Predictions of a model fitted to DFT for real and hypothetical materials (not first-principles results):

Calculations on Sr vacancy hopping in rubidium strontium tantalum selenide (RbSrTaSe4) (space group P2_1/m, monoclinic) (ion charge: 1, path: the easiest) with ML-HSE06 on a learned potential's paths yield a migration barrier of 0.87 eV. Calculations on the (113) surface of intermetallic RhPd6Pt (space group P4/mmm, tetragonal) with ML-r²SCAN yield a work function of 5.03 eV. With an ML model of a dielectric-dependent hybrid + SOC, we obtain for the sodium antimonate/LaLu0.75Al0.25O3 heterojunction on PrScO3(001) (remark: this method failed a lab check) a hole barrier from the first layer into the second of -1.01 eV. Calculations on mercury antimonide (Hg12Sb) (space group R-3c, rhombohedral) with ML-r²SCAN yield a bulk modulus of 26.5 GPa. Calculations on cubic barium oxide (100) on orthorhombic Ag3PSe4(110) with ML-r²SCAN+rVV10 with HSE06 band edges yield a valence offset (film less substrate) of -0.21 eV. With an ML model of a dielectric-dependent hybrid + SOC, we obtain for KTaO3/Ba0.5Pb0.5Hf0.75Ti0.25O3 on SrSnO3(001) (remark: this method failed a lab check) a hole barrier from the first layer into the second of -0.63 eV. Calculations on a-Al–Zr–Sr–O (18.7 at.% Al, 14.5 at.% Zr, 5 at.% Sr and 61.9 at.% O) with ML-r²SCAN+rVV10 (remark: a learned potential made the glass) yield a formation energy of -3.42 eV/atom. With ML-r²SCAN, we obtain for the (0001) surface of ReAu5Ti3Sb3As6 (space group P-3) a surface energy of 0.55 J/m2. Calculations on 1L MoSSe (S side down) contacted by vanadium disulfide with ML-r²SCAN+rVV10 yield a unrelaxed work of separation of 0.34 J/m². With ML-HSE, we obtain for PbSn(PO4)2 (space group P21/c) an estimated band gap of 5.62 eV. With ML-r²SCAN+rVV10, we obtain for C18H10FeN6Pd (space group Pnnm) a hole mass of 3.21 m_e. With ML-r²SCAN+rVV10, we obtain for TiAl(101) on O-ended PdCoO2(0001) (delafossite structure) (remark: this method failed a lab check) a work of separation of 4.97 J/m². Calculations on lanthanum stannate pyrochlore with ML-r²SCAN yield a static dielectric constant of 16.7. With ML-r²SCAN+U, we obtain for the (103) surface of nickel vanadium oxide (Ni3VO5) (space group Pbcm, orthorhombic) (from the bulk band edges) an ionization energy of 5.12 eV. Calculations on GaAlSeS2 (space group Cc, monoclinic) with ML-HSE06, on the structure from B3LYP yield an electronic permittivity in HSE06 of 5.22. Calculations on Cs3Bi7Te3Se3S6 (space group P2_1/c, monoclinic) with ML-r²SCAN yield an electronic permittivity by r2SCAN of 11.0.